Task: estimate the ML-r²SCAN with HSE06 band edges result for a $\mathrm{H_{i}}$ center in spinel ZnSc$_{2}$O$_{4}$ (defect formation energy minimized over growth conditions) (remark: further charges may be stable).
Answer: defect formation energy E^f for a mid-gap Fermi level 0.8 eV

Q: What does ML-r²SCAN+rVV10 with HSE06 band edges give for a $\mathrm{Va_{Mg}}$ center in chalcopyrite MgGeSb$_{2}$ (defect formation energy minimized over growth conditions) (remark: further charges may be stable)?
A: The defect formation energy E^f for a mid-gap Fermi level is 1.2 eV.

Task: estimate the ML model of the study of a defect (r²SCAN+rVV10, against HSE06's band edges) result for a $\mathrm{Sb_{Sn}}$ center in ordered Mg$_{0.5}$Zn$_{0.5}$SnAs$_{2}$ (space group I-4, #82) (remark: further charges may be stable).
Answer: formation energy of the defect with the Fermi level at mid-gap, under growth conditions that favour it 0.6 eV

Task: estimate the ML-r²SCAN with HSE06 band edges result for a $\mathrm{Mg_{Y}}$ center in YGa$_{3}$O$_{6}$ (space group Ibam, #72) (defect formation energy minimized over growth conditions) (remark: further charges may be stable).
Answer: defect formation energy E^f for a mid-gap Fermi level 1.5 eV